Approximate values from a learned model for possibly hypothetical materials (not simulated directly):

ZnS (space group P63mc), Ce on Zn's site, in the growth that favours it most by ML-r2SCAN with HSE06 band edges (remark: further charges may be stable) → formation energy for EF in the middle of the band gap 1.59 eV
GeTh3O8 (space group P1), Th on the Ge site (Th(Ge)), under the most favorable growth conditions for the defect by ML-r2SCAN with HSE06 band edges (remark: further charges may be stable) → formation energy for EF in the middle of the band gap 1.41 eV
Sc2GeS4 (space group Fd-3m), Sc vacancy (V(Sc)), under the most favorable growth conditions for the defect by ML-r2SCAN+rVV10 with HSE06 band edges (remark: further charges may be stable) → formation energy for EF in the middle of the band gap 0.01 eV
KCa7Zn3Sb4P3 (space group P-3m1), Cd substitutional on Sb (Cd(Sb)), under the most favorable growth conditions for the defect by ML-r2SCAN with HSE06 band edges (remark: further charges may be stable) → formation energy for EF in the middle of the band gap 1.64 eV
LuNbO4 (space group C2/c), interstitial Au (Au(i)) by an ML model of the study of a defect (r2SCAN, against HSE06's band edges, with one trapped carrier's self-interaction removed) (remark: further charges may be stable) → energy of formation of the defect with the Fermi energy at the gap centre, in the growth limit that favours it 4.60 eV
In4Sn3O12 (space group P-1), interstitial Br (Br(i)) by an ML model of the study of a defect (r2SCAN, against HSE06's band edges) (remark: further charges may be stable) → energy of formation of the defect with the Fermi energy at the gap centre, in the growth limit that favours it 5.44 eV
Cu2Al2SeS3 (space group C2), Cr substitutional on Cu (Cr(Cu)), under the most favorable growth conditions for the defect by ML-r2SCAN with HSE06 band edges (remark: further charges may be stable) → formation energy for EF in the middle of the band gap 1.22 eV
Ca2HfO4 (space group C2/m), O self-interstitial (O(i)), under the most favorable growth conditions for the defect by ML-r2SCAN with HSE06 band edges (remark: further charges may be stable) → formation energy for EF in the middle of the band gap 0.98 eV
TaRuAs (space group F-43m), interstitial Mn, in the growth that favours it most by ML-r2SCAN with HSE06 band edges (remark: further charges may be stable) → formation energy for EF in the middle of the band gap 2.71 eV
orthorhombic CdP2, O substitutional on P (O(P)), under the most favorable growth conditions for the defect by ML-r2SCAN with HSE06 band edges (remark: further charges may be stable) → formation energy for EF in the middle of the band gap 2.25 eV
YSc5N6 (space group C2/m), interstitial N, in the growth that favours it most by ML-r2SCAN with HSE06 band edges (remark: further charges may be stable) → formation energy for EF in the middle of the band gap 4.29 eV
SrTiGeO5 (space group C2/c), Sr vacancy (V(Sr)), under the most favorable growth conditions for the defect by ML-r2SCAN with HSE06 band edges (remark: further charges may be stable) → formation energy for EF in the middle of the band gap 2.03 eV
MgSnAsP (space group I2_12_12_1), B substitutional on Sn (B(Sn)) by an ML model of the study of a defect (r2SCAN+rVV10, against HSE06's band edges) (remark: further charges may be stable) → energy of formation of the defect with the Fermi energy at the gap centre, in the growth limit that favours it 2.11 eV
Ba3MgRu2O9 (space group P-3m1), Mg vacancy (V(Mg)), under the most favorable growth conditions for the defect by ML-r2SCAN with HSE06 band edges (remark: further charges may be stable) → formation energy for EF in the middle of the band gap 1.86 eV
In7AlAs8 (space group F-43m), Al vacancy (V(Al)), under the most favorable growth conditions for the defect by ML-r2SCAN with HSE06 band edges (remark: further charges may be stable) → formation energy for EF in the middle of the band gap 2.38 eV
Pb2ZrTiO6 (space group R3m), Al substitutional on Zr (Al(Zr)), under the most favorable growth conditions for the defect by ML-r2SCAN with HSE06 band edges (remark: further charges may be stable) → formation energy for EF in the middle of the band gap -0.02 eV
BN (space group P6_3mc), Ge substitutional on N (Ge(N)), under the most favorable growth conditions for the defect by ML-r2SCAN with HSE06 band edges (remark: further charges may be stable) → formation energy for EF in the middle of the band gap 8.44 eV
Zr2N2S (space group Immm), N self-interstitial (N(i)), under the most favorable growth conditions for the defect by ML-r2SCAN with HSE06 band edges (remark: further charges may be stable) → formation energy for EF in the middle of the band gap 3.06 eV
Ba3Gd2IrO9 (space group P-3m1), O on the Ba site (O(Ba)), under the most favorable growth conditions for the defect by ML-r2SCAN with HSE06 band edges (remark: further charges may be stable) → formation energy for EF in the middle of the band gap 3.61 eV
CsScMo2O8 (space group P-3m1), N substitutional on O (N(O)), under the most favorable growth conditions for the defect by ML-r2SCAN with HSE06 band edges (remark: further charges may be stable) → formation energy for EF in the middle of the band gap 3.32 eV
BeS (space group F-43m), N substitutional on S (N(S)), under the most favorable growth conditions for the defect by ML-r2SCAN with HSE06 band edges (remark: further charges may be stable) → formation energy for EF in the middle of the band gap 1.12 eV
Li8TaNb7S24 (space group R3), Li vacancy, in the growth that favours it most by ML-r2SCAN with HSE06 band edges (remark: further charges may be stable) → formation energy for EF in the middle of the band gap 0.68 eV
Ag2GeSnSeS3 (space group Cm), B substitutional on Sn (B(Sn)), under the most favorable growth conditions for the defect by ML-r2SCAN+rVV10 with HSE06 band edges (remark: further charges may be stable) → formation energy for EF in the middle of the band gap 1.74 eV
Ca4SiN4 (space group P2_1/c), Y substitutional on Ca (Y(Ca)), under the most favorable growth conditions for the defect by ML-r2SCAN with HSE06 band edges (remark: further charges may be stable) → formation energy for EF in the middle of the band gap -0.31 eV